Task: estimate the ML-HSE06 result for the (101) surface of RbSCN (Pnma) (from the bulk band edges).
Answer: ionization potential 6.21 eV

Task: estimate the ML-r2SCAN+rVV10 result for amorphous niobium lanthanum oxide (Nb$_{0.7}$La$_{0.3}$O$_{2.2}$) (remark: a learned potential made the glass).
Answer: formation energy -3.16 eV/atom

Task: estimate the ML-HSE06 result for Zn$_{2}$(PoO$_{3}$)Br$_{2}$ (Pnma).
Answer: electronic permittivity 3.71

Task: estimate the ML-r2SCAN result for NaHf$_{2}$NbAlV$_{3}$O$_{15}$ (P2).
Answer: hole mass 12.6 m_e

Task: estimate the ML-r2SCAN+rVV10 result for the (112) face of Sc$_{5}$MgAu$_{6}$ (Immm).
Answer: work function 3.67 eV

Task: estimate the ML-r2SCAN, quasi-harmonic to first order result for Y$_{2}$GaBi$_{3}$O$_{4}$ (Pnnm).
Answer: mean linear thermal expansion at 300 K by r2SCAN 10.9 10⁻⁶/K

Q: What does ML-r2SCAN+rVV10 give for MnIn$_{2}$Hf$_{4}$ (P2$_{1}$)?
A: The estimated band gap is 0.00 eV.

Task: estimate the ML-r2SCAN+rVV10 result for Ca$_{2}$ZnSb$_{2}$ (P3) (at 300 K).
Answer: isotopically pure lattice thermal conductivity 1.49 W/(m K)

Q: What does ML-r2SCAN give for the (110) face of Cs$_{2}$MoO$_{6}$ (P4$_{2}$/mnm)?
A: The surface energy is 0.15 J/m2.

Q: What does ML-HSE06 give for interstitial Br (Br$_\text{i}$) in C$_{19}$H$_{13}$BrO$_{2}$ (P2$_{1}$) (remark: further charges may be stable)?
A: The transition level above valence band (+1/0) is 1.14 eV.

Q: What does ML-r2SCAN give for the (31-1) face of La$_{4}$GaAl (C2/m)?
A: The work function is 3.00 eV.

Q: What does an ML model of a dielectric-dependent hybrid+SOC give for β-Al$_{0.25}$In$_{0.5}$Ga$_{1.25}$O$_{3}$/β-(In$_{0.25}$Ga$_{0.75}$)$_{2}$O$_{3}$, strained to β-Al$_{0.25}$Ga$_{1.75}$O$_{3}$ (−201) (remark: this method failed a lab check)?
A: The electron barrier from the first layer into the second is -0.13 eV.